| Formula | Symmetry | Functional | Remark | Result |
|---|---|---|---|---|
| orthorhombic Ce2Ca2Zn | Immm | ML-r²SCAN | - | energy of formation 0.0 eV per atom |
| amorphous Ti0.7Nb0.3O2.15 on GaN | - | ML-r²SCAN with hybrid band edges | a learned potential made the glass; this method failed a lab check | electron barrier 0.7 eV |